Estimates, from a fitted model

compound | ML-estimated band gap [eV]
K0.6Rb0.4H3Se2O6 | 4.73
Ba2AsYS5 | 2.42
NaAs3F10 | 5.85
MgSiAg2S4 | 3.27
ordered Mg0.5Hg0.5Se [#26] | 1.58
KErTe3Zn | 1.75
PrCuSnS3 | 1.56
BiOBr0.95I0.05 | 2.46